Formula  Theory  Remark  Unrelaxed work of separation [J/m2]
MoTa on amorphous HfO2  ML-r²SCAN  a learned potential made the glass  3.02
Al3Au on amorphous ZrO2  ML-r²SCAN  a learned potential made the glass  2.16
Al$_2$O$_3$ with a CdGa metal gate  ML-r²SCAN  a learned potential made the glass  0.60
Tl3Zr on amorphous SiO2  ML-r²SCAN  a learned potential made the glass  0.14